Surrogate-model predictions

germanium(IV) oxide in P3121, diffusion of interstitial Y, α-quartz, q = +1
functional: ML-estimated DFT (r2SCAN)
migration barrier: 0.92 eV

titanium(IV) oxide in I41/amd, diffusion of interstitial H, anatase, q = -1
functional: ML-estimated hybrid DFT (HSE06)
migration barrier: 0.64 eV

ordered Hf0.5Zr0.5O2 in Pc, diffusion of interstitial I, ordered ferroelectric, q = +3
functional: surrogate DFT (r2SCAN)
migration barrier: 1.61 eV

calcium difluoride in Fm-3m, diffusion of interstitial Ga, fluorite-type, q = +1
functional: ML-estimated DFT (r2SCAN)
migration barrier: 1.11 eV

aluminum(III) oxide in C2/m, diffusion of interstitial Cr, θ-phase, q = +2
functional: ML-predicted hybrid DFT (HSE06)
migration barrier: 0.73 eV

gallium monophosphide, diffusion of interstitial As, q = +1
functional: surrogate DFT (r2SCAN)
migration barrier: 0.72 eV

zirconium(IV) oxide in P21/c, diffusion of interstitial Fe, monoclinic, q = +2
functional: surrogate DFT (r2SCAN)
migration barrier: 3.03 eV

zinc telluride, diffusion of Te-site As via Te vacancies, q = -1
functional: surrogate DFT (r2SCAN)
migration barrier: 2.04 eV